All results below come from a machine-learned surrogate that estimates what the named method would give; none is a calculation or measurement. Some random noise has been added.

If you need the relaxed film-substrate work of separation for V(110) on NaF(001) with C at 1/2 monolayer coverage between them (remark: this method failed a lab check: a work of adhesion's change between two substrates), estimated r2SCAN+rVV10 gives 0.88 J m⁻².
With the estimated r2SCAN meta-GGA functional, the relaxed work of separation (impurity left on the energetically preferred surface) for Ag(111) in contact with NiSi2(111) across an interface containing 0.86 ML of O (remark: not checked against measurements) works out to 0.23 J m⁻².
In this work, the binding energy of the complex (isolated defects minus complex) for neutral defects for the Zrᵢ–Niᵢ complex in zinc-blende Si₀.₅Ge₀.₅ (F4̄3m, cubic, an ordered alloy) at the estimated HSE06 hybrid DFT level is 1.1 eV.
In this work, the binding energy of the complex (neutral pair from neutral constituents, energy cost of separating the pair) for the Ni<sub>Zr</sub>–Cr<sub>i</sub> complex in baddeleyite (ZrO<sub>2</sub>) at the estimated HSE06 hybrid DFT level is 6.4 eV.
Q: What is the estimated HSE06 hybrid DFT binding energy (positive if they attract) (between neutral defects) for the Ni_i-Ni_i complex in rutile SnO2? A: about 0.5 eV.
The entry for substitutional Y next to substitutional C (Y_Ge–C_Ge) in diamond-cubic germanium (Fd-3m, #227) records the estimated HSE06 hybrid DFT binding energy Eb (positive = bound) for neutral defects as 1.71 eV.
If you need the interfacial segregation energy (energy at the preferred interface site, taking the semiconductor interior as zero) for the Al interstitial at the junction of Hf5Ge3 and SiGe(100) (remark: an idealized interface), estimated r2SCAN meta-GGA gives -3.6 eV.
The predicted bulk-to-interface transfer energy (dopant energy at the best interface site minus that in the semiconductor) for a single F interstitial at the interface of Zr5Si3 on Si(111) (remark: an idealized interface), using estimated r2SCAN meta-GGA, is about -2.5 eV.
For reference, the estimated r2SCAN meta-GGA relaxed adhesion energy (work per area to split the interface, minimized over which surface keeps the impurity) for Ta(110)/Pd2Si(10-11) with 1.2e15 Cl atoms per square centimetre between film and substrate (remark: not checked against measurements) is 0.34 J m⁻².
The estimated HSE06 hybrid DFT value of the binding energy (positive if they attract) (between neutral defects) for Ta on Ge's site next to interstitial Na in zinc-blende SiGe (F-43m, an ordered alloy) is 0.6 eV.
